Provenance: each value below was estimated by a machine-learned model emulating the named method, and none was calculated or measured. Some random noise has been added.

With estimated HSE06 hybrid DFT, the binding energy Eb (neutral defects, energy cost of separating the pair) for the Mn_i–Cu_Si center in elemental silicon (Si) is 2.0 eV.
Estimated HSE06 hybrid DFT interstitial-to-cluster binding energy for the defect in diamond-cubic Ge (No. 227) made by adding the Li_i defect to a single Be2V defect (remark: all defects neutral): 1.90 eV.
Within the estimated HSE06 hybrid DFT approximation, the association energy (neutral pair from neutral constituents, energy cost of separating the pair) for a Pd–Te defect pair (Pd_{Ge}–Te_{Ge}) in germanium takes the value 2.3 eV.
Note on the (Zn_Ge–Ta_i) defect complex in Ge (germanium): pairing energy for neutral defects (energy cost of separating the pair) with estimated HSE06 hybrid DFT is 1.66 eV.
The estimated HSE06 hybrid DFT value of the sequential binding energy (energy with which the preformed neutral cluster holds one further neutral interstitial) for the Fe_i defect bound to a dopant-vacancy complex of composition S2V in Ge is about 2.8 eV.
